Estimates, from a fitted model

# ML-estimated band gap [eV]
ZnGe0.99Si0.01O3, 4.7
Zn0.24Cd2.76P2, 0.79
Li0.1Cu1.9ZnSnS4, 1.5
SnSr3Sb2Se8, 0.9
CrSn0.85Ge0.15Te3 (R-3), 0.17
NI3, 1.6
RbAs3Co4O12, 2.9
Cd3P10Au2, 1.0
Al0.05In0.95Sb, 0.31
AgIn3S5, 1.8
LaPTe2.95Se0.05, 0.8
Ba0.75Cd0.25CO3, 5.2
Bi0.76Sr0.24FeO2.92, 1.9
NaSb0.06Sc0.94Te2, 1.3
CaLa3.2Lu0.8Ti4O15 (P-3c1), 3.8
Cu1.72Zn1.16Mn0.495Fe0.495Se4, 1.1
Li3.5Fe1.5TeO6, 2.4
KGdS1.2O0.8, 4.0
Cs1.88Na0.12V4Zn4O15 (C2/c), 3.0
LiSe, 1.5
SrMo4.8Sn1.2S8, 0.56
Rb2KRhC6N6, 6.4
NiS0.5Se0.5, 0.03
GaFe2As3O12, 2.7